Formula  Space group  Method  Remark  Estimated Eg [eV]
trigonal Au2Sc4Os2SnSb  P-3m1  ML-r2SCAN  -  0.00
rhombohedral Al3Ag4Cl9 (aluminum silver chloride)  R-3m  ML-r²SCAN+rVV10  -  2.06
monoclinic Mo2AsSe2  C2/m  ML-r2SCAN  -  0.00
orthorhombic CdSi2B2O8  Pnma  ML-r2SCAN  -  4.76
Sr2Pd5Mo5  Pmmm  ML-r2SCAN  -  0.00
RbNaCaI3Br  Pnma  ML-optB88-vdW  -  3.80
monoclinic intermetallic TbGa2Co5Au2  C2/m  ML-r2SCAN  4f levels left out  0.00
RuSn3Se8  P3221  ML-r2SCAN  -  0.65